Surrogate-model predictions

Compound  Functional  Remark  Work of separation W_sep [J/m^2]
CuAl(11-2)/SrH2(011) interface  surrogate r2SCAN+rVV10  this method failed a lab check: work of separation  1.64
As2O5(100)/Cu2ZnSiTe4(001) interface  surrogate r2SCAN+rVV10  -  1.42
Fm-3m Rh(111) on Cmcm TiSi2(021)  surrogate r2SCAN+rVV10  -  4.58
PrN(100)/CuCl(100) interface  surrogate r2SCAN+rVV10  -  1.24
Sb(0001) on trigonal boria-type B2O3(01−11)  surrogate r2SCAN+rVV10  this method failed a lab check: a work of adhesion's change between two substrates  0.19
Mo3Ga(100)/rhombohedral Al2O3(01-12) interface  surrogate r2SCAN+rVV10  this method failed a lab check: work of separation  1.96
RhSi(100)/CoF2(100) interface  surrogate r2SCAN+rVV10  this method failed a lab check: work of separation  0.6
Ti(0001)/RbI(110) interface  surrogate r2SCAN+rVV10  this method failed a lab check: work of separation  0.6
Fm-3m Th(111) on Fm-3m Na2S(110)  surrogate r2SCAN+rVV10  this method failed a lab check: work of separation  0.79
Al(100)/Nb2C(011) interface  surrogate r2SCAN+rVV10  -  3.09
RhTe(10-10)/GeS(100) interface  surrogate r2SCAN+rVV10  this method failed a lab check: work of separation  0.33
Ag(111)/WB2(0001) interface  surrogate r2SCAN+rVV10  -  3.46
IrO2(110)/Al(100) interface  surrogate r2SCAN+rVV10  -  3.98
RhSi(110)/Ru5Si3(110) interface  surrogate r2SCAN+rVV10  -  3.66
ZrRu(110)/KLaTe2(10-11) interface  surrogate r2SCAN+rVV10  this method failed a lab check: work of separation  1.18
ZrTe(10-11)/TiSi(110) interface  surrogate r2SCAN+rVV10  -  2.46